crystal	space group	system	method	remark	result
PtRh2GaTe4	I-42m	-	ML-r²SCAN+rVV10	-	shear modulus of elasticity 25 GPa
FrRb3Sb3	P2/c	-	ML-r²SCAN and r²SCAN+rVV10	-	static ε_r 11
hexagonal LiPd (0001) contact on cubic Li₂Se (111)	-	-	ML-r²SCAN+rVV10 with HSE06 band edges	this method failed a lab check	n-type barrier height 1.5 eV
La₂Ag₅Cd₅ intermetallic	No. 47	-	ML-r²SCAN, from the Fermi surface	-	direction-averaged plasma frequency 4.5 eV
bcc Mo (100) contact on trigonal Ag₂BaS₂ (0001)	-	-	ML-r²SCAN+rVV10 with HSE06 band edges	this method failed a lab check	n-type barrier height 0.0 eV
Pbam PbZrO3(001) on Pmc21 AlInN2(010) [wurtzite (10-10)]	-	-	ML-r²SCAN+rVV10 with HSE06 band edges	-	hole barrier from PbZrO₃ into AlInN₂ -0.5 eV
HfW₂/Ge (110) metal-semiconductor junction	-	-	ML-DFT (r2SCAN)	-	interface energy E_int 0.5 J m-2
La₃Sn₂O₈Cl	No. 15	migration of the Cl vacancy, ion charge: -1, path: the easiest	ML-HSE06 on a learned potential's paths	-	E_m 1.0 eV
CsBaAsS₄	No. 62	-	ML-r²SCAN+rVV10	-	effective mass of holes 1.3 m0
Fe7HgN2	P4/mmm	-	ML-DFT (r2SCAN)	-	unscreened plasma frequency 3.1 eV
TaGe (tantalum germanide)	No. 198	-	ML-DFT (r2SCAN)	-	average linear thermal expansion coefficient at room temperature 8 10⁻⁶/K
calcium scandate (CaSc₂O₄)	No. 122	-	ML-hybrid DFT (HSE06)	-	estimated band gap 5.4 eV
amorphous Ge₀.₅₉Ta₀.₂₆Al₀.₁₅OxNy (N/(N+O) = 0.09)	-	-	an ML model of a learned potential	-	mass density 4.5 g/cc
K₂Pt₂Si (potassium platinum silicide)	No. 166	-	ML-DFT (r2SCAN)	-	ρ(300 K) 13 micro-ohm cm
Ga₄Ge₂Bi₂Pd₂O₁₇	No. 5	Sn_Ge center	ML-DD-RSH-CAM	further charges may be stable	E(0/1+) - E_VBM 0.7 eV
LuNiPt₂ intermetallic	No. 63	-	ML-DFT (r2SCAN)	-	bulk modulus 177 GPa
amorphous Si₀.₈₂Mg₀.₁₈O₁.₈₂	-	-	ML-DFT (r2SCAN)	a learned potential made the glass	formation energy -2.9 eV atom⁻¹
amorphous Al₀.₄₅Hf₀.₃Si₀.₂₅OxNy (N/(N+O) = 0.45)	-	-	ML-DFT (r2SCAN)	a learned potential made the glass	total dielectric constant (electronic + ionic) 13
ReIn/HfO₂ interface	-	-	ML-DFT (r2SCAN)	a learned potential made the glass	W_sep (unrelaxed) 0.5 J m-2
Bi₃TiSbO₉	No. 4	300 K	ML-DFT (r2SCAN)	-	phonon thermal conductivity of the isotopically pure crystal 1.5 W/m-K
interface of Al₀.₁₂₅Ga₀.₈₇₅As₀.₈₁₂₅Sb₀.₁₈₇₅ with ZnSe, strained to In₀.₂₅Al₀.₇₅P (001)	-	-	ML-HSE06 + spin-orbit coupling	this method failed a lab check	electron barrier from Al₀.₁₂₅Ga₀.₈₇₅As₀.₈₁₂₅Sb₀.₁₈₇₅ into ZnSe -0.1 eV
Na2SrP4O12	P4/nbm	(001) surface	ML-DFT (r2SCAN)	-	ionization potential (IP) 6.0 eV
In0.1875Ga0.8125As0.875P0.125/GaAs on InP(001)	-	-	ML-HSE06 + spin-orbit coupling	this method failed a lab check	hole barrier from In₀.₁₈₇₅Ga₀.₈₁₂₅As₀.₈₇₅P₀.₁₂₅ into GaAs -0.1 eV
sodium hexafluoroantimonate (NaSbF₆)	No. 148	Fᵢ center	ML-r²SCAN with HSE06 band edges	further charges may be stable	E(1−/0) - E_VBM 3.7 eV
Bi₂Te₃O₁₂	No. 164	-	ML-DFT (r2SCAN)	-	bulk modulus 93 GPa
Ba₂Ta₂TiGa₂S₁₁	No. 12	-	ML-r²SCAN+rVV10	-	effective mass of holes 3 m0
Ag₂SnTeSe₂	No. 36	B_Sn center, under the most favorable growth conditions for the defect	ML-r²SCAN+rVV10 with HSE06 band edges	further charges may be stable	defect formation energy at mid-gap 1.1 eV
amorphous SiO2/HfO2 with an oxide layer of 75% Al and 25% In	-	-	ML-DFT (r2SCAN)	a learned potential made the glass; this method failed a lab check; the HfO2 is largely crystalline	V_t shift 0.09 V
monoclinic CuAl (112̄) on top of rhombohedral NaBiO₃ (0001)	-	-	ML-r²SCAN+rVV10	this method failed a lab check	interface separation energy 4.7 J m-2
ZrSnF₆ (zirconium tin fluoride)	No. 13	-	ML-r²SCAN and HSE06	-	static ε_r 19
K3Ho(PO4)2	P21/m	-	ML-DFT (r2SCAN)	4f levels left out	estimated band gap 6.0 eV
amorphous Al₀.₄₈Si₀.₄₁Sc₀.₁₁O₁.₇₀₅	-	-	ML-DFT (r2SCAN)	a learned potential made the glass	formation energy -3.1 eV atom⁻¹